# Predictions of a model fitted to DFT for known or invented materials

We ran ML-r2SCAN shifted to the HSE06 gap on Zr(TeO3)2 (P21/c) and found that its estimated energy difference ΔE (absorption onset minus band gap) is 0.128 eV.

When C10H8Cl4N2Pt (Pc) is calculated with ML-r2SCAN+rVV10, the energy offset of the second conduction band from the first is 0.01 eV.

We ran ML-r²SCAN on MnCuTl2S4 (Fddd) and found that its elastic constant C33 is 44 GPa.

When Zn3YP3 (P63/mmc) is calculated with ML-r²SCAN, the elastic constant C11 is 165 GPa.

When In4AuNi3Sc2 (P-4m2) is calculated with ML-r²SCAN, the degree of spin polarisation at the Fermi energy is 0 %.

When LaGd7Cu3Pd21 (Pm-3m) is calculated with ML-r²SCAN, the max. atomic moment is 7.2 μB.

When Cs3Y2I9 (P-3m1) is calculated with ML-r2SCAN+rVV10, the estimated volume deformation potential of the minimum direct band gap is 2.12 eV.

When interstitial H in Mg2Si (Fm-3m) is calculated with ML-r2SCAN, against HSE06's band edges, the energy separation between the deepest defect level and the nearest band edge is 0.128 eV.

We ran ML-r²SCAN on Ga2ScSb3 (P6/mmm) and found that its ε2 at 1.5 eV excluding the intraband (Drude) term is 25.0.

We ran ML-r²SCAN on Pt5Cu4In5Sc6Y2 (Cmc21) and found that its density of states at the Fermi level is 0.569 per eV per atom.

When Gd2CO (P-6m2) is calculated with ML-r²SCAN, the V/N is 16.7 Å^3/atom.

We ran ML-r²SCAN on Al2Mg3Se6 (R3) and found that its absolute value of the hydrostatic piezoelectric charge coefficient is 1.06 pC/N.

When PbBiAlTiO6 (P4/m) is calculated with ML-r²SCAN, the effective mass of conduction electrons within the a–b plane is 0.72 m_0.

When Y6SiSe3S2 (C2/m) is calculated with ML-r²SCAN, the position of the lowest plasmon resonance is 15.9 eV.

When Cu(001) on Y2SiO5(001) (X2 oxyorthosilicate structure) is calculated with ML-r2SCAN+rVV10 (remark: this method failed a lab check), the work of adhesion (limited to the metal's work of cohesion) is 1.02 J/m².

We ran ML-r²SCAN on MoVTi3 (P21/m) and found that its Fermi velocity vF (rms) is 1.85 ×10⁵ m/s.

When Zn4Tm8Sr5O21 (I4/m) is calculated with ML-r2SCAN shifted to the HSE06 gap, the static electronic birefringence is 0.0102.

We ran ML-r2SCAN+U on Cr2BiYO8 (F222) and found that its magnetic transition temperature from mean-field theory (MFT) is 92 K.

We ran ML-r2SCAN shifted to the HSE06 gap on SrF3 (R-3m) and found that its refractive index at 589 nm is 2.06.

We ran ML-r²SCAN on Fe4ZrHf5 (P4/mmm) and found that its imaginary part of the dielectric function at 633 nm is 23.1.

We ran ML-r²SCAN on Pd5RhSc4 (C2/m) and found that its lowest Drude plasma frequency is 3.07 eV.

We ran ML-r²SCAN on a neutral vacant Rh site in Rh9Pt11Al2Zr2 (P21) and found that its vacancy-induced Δμ_tot is 0.007 μB.

We ran ML-r²SCAN on Ca12Cr6Bi (Im-3) and found that its magnetization M is 0.095 μB/atom.

When Ga2Ir3Nd (P6/mmm) is calculated with ML-r²SCAN, the ε2 at 3 eV excluding the intraband (Drude) term is 10.4.